Estimated by a model fitted to DFT

ML-r2SCAN run on 4H-silicon carbide, vacancy-mediated tin diffusion on the silicon sublattice, q=+1 finished: migration barrier = 6.23 eV
surrogate r2SCAN run on zinc-blende gallium phosphide, vacancy-mediated rhenium diffusion on the gallium sublattice, q=+1 finished: migration barrier = 2.53 eV
ML-predicted r2SCAN run on wurtzite zinc oxide, interstitial fluorine diffusion, q=+1 finished: migration barrier = 1.36 eV
ML-predicted r2SCAN run on fcc platinum, vacancy-mediated silver diffusion on the platinum sublattice finished: migration barrier = 1.4 eV
ML-estimated r2SCAN run on Al2O3 in R-3c, Te migration by the vacancy mechanism, corundum, on O's site, paired with a vacancy of O, charge +2 finished: migration barrier = 3.3 eV
ML-predicted r2SCAN run on rutile titanium dioxide, interstitial bromine diffusion, q=+3 finished: migration barrier = 1.24 eV
surrogate r2SCAN run on cuprite cuprous oxide, interstitial vanadium diffusion, q=+4 finished: migration barrier = 0.86 eV
surrogate r2SCAN run on tetragonal zirconia, interstitial carbon diffusion, q=+4 finished: migration barrier = 1.4 eV
ML-HSE06 run on zinc-blende aluminum arsenide, vacancy-mediated gallium diffusion on the aluminum sublattice, q=-3 finished: migration barrier = 2 eV